In0.5Ga0.5P0.125Sb0.875–Ga0.3125Al0.6875Sb heterointerface, coherently strained to (001)-oriented ZnTe
functional: ML-HSE06 + SOC
remark: this method failed a lab check
electron barrier from In0.5Ga0.5P0.125Sb0.875 into Al0.6875Ga0.3125Sb: 0.6 eV

In0.75Ga0.25As0.5P0.5–In0.625Al0.1875Ga0.1875As0.1875P0.8125 heterointerface, coherently strained to (001)-oriented GaP
functional: ML-HSE06 + SOC
remark: this method failed a lab check
electron barrier from In0.75Ga0.25As0.5P0.5 into In0.625Al0.1875Ga0.1875As0.1875P0.8125: 0.3 eV